{"formula": "Y5HfSb6", "sg": "C2/m", "xc": "ML-r2SCAN+rVV10", "bulk modulus B_0 [GPa]": 72}
{"formula": "Ni(001) on top of KTaO3(110)", "xc": "ML-r2SCAN+rVV10", "remark": "this method failed a lab check", "interfacial work of separation [J m-2]": 1.39}
{"formula": "Pt2InSn", "sg": "Pmmn", "xc": "ML-r2SCAN meta-GGA", "estimated VBM–CBM gap [eV]": 0.00}
{"formula": "bismuth orthotantalate", "sg": "P2/c", "xc": "ML-r2SCAN meta-GGA", "hole effective mass m_h* [m₀]": 0.97}
{"formula": "KTbO4", "sg": "P4/nbm", "xc": "ML-r2SCAN+rVV10", "remark": "without LO-TO splitting", "highest optical phonon frequency at Γ [1/cm]": 963}
{"formula": "Sr2VO4", "sg": "P21/c", "xc": "ML-r2SCAN+U", "hole effective mass m_h* [m₀]": 16.7}
{"formula": "hexagonal YInO3(11-20) covered by cubic YPd3(100)", "xc": "ML-r2SCAN+rVV10 with HSE06 band edges", "remark": "this method failed a lab check", "φ_Bn [eV]": 0.21}
{"formula": "CuAl3P2Se2", "sg": "P-4m2", "case": "interstitial H, in the growth that favours it most", "xc": "ML-r2SCAN with HSE06 band edges", "remark": "further charges may be stable", "defect formation enthalpy with the Fermi energy at midgap [eV]": 1.76}
{"formula": "schafarzikite-type zinc antimonite", "case": "Cl replacing O", "xc": "ML-HSE06 hybrid DFT", "remark": "further charges may be stable", "charge-state transition level (+1/0) referenced to the VBM [eV]": 3.18}
{"formula": "Hg2MnF8", "sg": "C2/m", "xc": "ML-r2SCAN+U", "remark": "without LO-TO splitting", "highest optical phonon frequency at Γ [1/cm]": 624}
{"formula": "Ge/In0.25Al0.75As0.25Sb0.75 interface on a (110) Ge substrate", "xc": "ML-HSE06 with spin–orbit coupling", "remark": "this method failed a lab check", "conduction band step from Ge to In0.25Al0.75As0.25Sb0.75 [eV]": -0.21}
{"formula": "Sr6Ag2Si", "sg": "P21/c", "xc": "ML-r2SCAN meta-GGA", "Drude plasma energy ħΩ_p [eV]": 1.53}